- In$_{0.625}$Al$_{0.1875}$Ga$_{0.1875}$As–In$_{0.25}$Al$_{0.75}$As$_{0.8125}$Sb$_{0.1875}$ heterointerface on GaAs(001): ML-HSE06 + SOC (remark: this method failed a lab check) CBO (second layer relative to the first layer) 0.43 eV
- Gd$_{3}$Si$_{5}$ on top of CdS(0001): ML-r²SCAN interface energy E$_{int}$ -1.30 J/m^2
- Ta(100) contact to 1L TiS$_{3}$: ML-r2SCAN+rVV10 unrelaxed work of separation W$_{sep}$ 6.65 J/m^2
- amorphous Ti44La44W12 oxynitride with 50% N: ML-r2SCAN+rVV10 (remark: a learned potential made the glass) elastic modulus (E) 102 GPa
- Mn3 Se4 Si4 (P$\bar{4}$3m, No. 215): ML-r²SCAN estimated bandgap 0.41 eV
- (0001) S1 Sb1 Sc2 surface (P6$_{3}$/mmc, No. 194): ML-r²SCAN work function Φ 4.55 eV
- Lu2In2Si3O12 (Cm), (132) surface, from the bulk band edges: ML-HSE06 ionization potential (IP) 8.43 eV
- Er$_{5}$Ga$_{3}$ on top of AlP(110): ML-r²SCAN interface energy E$_{int}$ -0.68 J/m^2
- monolayer SnSe on CoSi2(111): ML-r2SCAN+rVV10 with HSE06 band edges (remark: this method failed a lab check) E$_{c}$ − E$_{F}$ at the interface 1.02 eV
- Ge3 Ir2 S3 (R$\bar{3}$, No. 148), Zn$_\text{i}$, in the growth regime where the defect forms most readily: ML-r2SCAN with HSE06 band edges (remark: further charges may be stable) formation energy for E$_{F}$ in the middle of the band gap 2.64 eV
- RbNa2BO3 (Pmmn): ML-r²SCAN shear modulus 23.7 GPa
- Cu2 Pd3 Te4 (P2$_{1}$/c, No. 14), neutral Va$_\text{Pd}$, palladium chemical potential at its upper limit: ML-r²SCAN energy of formation 0.80 eV